Machine-learning estimates, not calculations

* hexagonal Be(10-11) with an anti-ThCr2Si2-type Gd2BiO2(101) overlayer: estimated r²SCAN+rVV10 ideal work of separation 1.4 J/m^2
* orthorhombic ZrSi(010) with a cubic FeCo(110) overlayer: estimated r²SCAN+rVV10 ideal work of separation 3.9 J/m^2
* cubic ZrN(100) with a cubic MgPd(110) overlayer: estimated r²SCAN+rVV10 ideal work of separation 1.8 J/m^2
* I-43d Y2C3(100) on F-43m GaAs(100): estimated r²SCAN+rVV10 (remark: this method failed a lab check: work of separation) ideal work of separation 2.2 J/m^2
* Chevrel-phase Mo3Te4(01-12) with a rhombohedral Ni3Se2(01-12) overlayer: estimated r²SCAN+rVV10 ideal work of separation 1.1 J/m^2
* cubic Tl2PtCl6(110) with an orthorhombic Ca3SiO(001) overlayer: estimated r²SCAN+rVV10 ideal work of separation 1.7 J/m^2
* Pmc21 ScAlN2(010) [wurtzite (10-10)] on I4/mmm Ca4P2O(001): estimated r²SCAN+rVV10 ideal work of separation 1.2 J/m^2
* hexagonal MnAs(10-10) with a cubic Ir(110) overlayer: estimated r²SCAN+rVV10 ideal work of separation 3.9 J/m^2
* orthorhombic Ca3SiO(110) with an α-Ta(110) overlayer: estimated r²SCAN+rVV10 (remark: this method failed a lab check: work of separation) ideal work of separation 1.7 J/m^2
* orthorhombic LiC(011) with a L12 VRh3(100) overlayer: estimated r²SCAN+rVV10 (remark: this method failed a lab check: work of separation) ideal work of separation 2 J/m^2
* Fd-3m LiZn(111) on I41/a CaZnF4(112): estimated r²SCAN+rVV10 (remark: this method failed a lab check: work of separation) ideal work of separation 1.1 J/m^2
* Cu(111) on Sr-ended SrSnO3(010) (orthorhombic perovskite structure): estimated r²SCAN+rVV10 (remark: this method failed a lab check: a work of adhesion's change between two substrates) ideal work of separation 1.1 J/m^2